ML-r²SCAN+rVV10 gives amorphous Si77Al19B4 oxide (remark: a learned potential made the glass) a mass per unit volume of 2.3 g/cc.

ML-r²SCAN with HSE06 band edges predicts that boron-site beryllium in CaAlO4B (space group Ccc2, #37) (remark: further charges may be stable) has a charge-state transition level (0/+) referenced to the VBM of 1.3 eV.

ML-r²SCAN+rVV10 gives the (0001) face of Pt3Ba5 (space group P6_3/mcm, #193) an electron work function of 2.3 eV.

ML-r²SCAN predicts that Ge(111) with a Ru2Si overlayer has a γ_int of 0.8 J m-2.

ML-r²SCAN gives amorphous Si55Mg45 oxynitride with 21% N (remark: a learned potential made the glass) an estimated bandgap energy with band tails included of 3.4 eV.

ML-r²SCAN gives Zn3La2P4 (space group Pmn2_1, #31) a static relative permittivity of 26.

ML-r²SCAN gives the (001) face of Zr4N (space group C2/m, #12) an electron work function of 3.9 eV.

ML-r²SCAN+U+rVV10 predicts that CsCrN6H18Cl4O8 (space group R-3, #148) has an E_f of -0.8 eV/atom.

ML-r²SCAN+rVV10 with HSE06 band edges gives the SrF2(110)–Pt(111) interface an n-type barrier height of 5.3 eV.

ML-r²SCAN+rVV10 gives amorphous (ZrO2)0.52(TiO2)0.48 (remark: a learned potential made the glass) a mass per unit volume of 4.8 g/cc.

ML-r²SCAN+U predicts that Pb2Fr2F7 (space group P-1) has an estimated band gap of 0.8 eV.

ML-r²SCAN predicts that Sn2Ta2TbBa (space group Pnnn, #48) (remark: 4f levels left out) has an estimated band gap of 0.0 eV.

ML-HSE predicts that Rh12Tl12Sb41 (space group I4/mcm, #140) has an estimated band gap of 0.0 eV.

ML-r²SCAN gives InAs(001) with a Mg2Y overlayer a γ_int of -1.3 J m-2.

ML-r²SCAN+rVV10 gives the 1L-MoSSe (Se side down)/Fe(110) interface a work of separation without relaxation of 1.4 J m-2.

ML-r²SCAN+U predicts that manganese(II) fluorosulfate (space group Cm, #8) has an E_f of -1.8 eV/atom.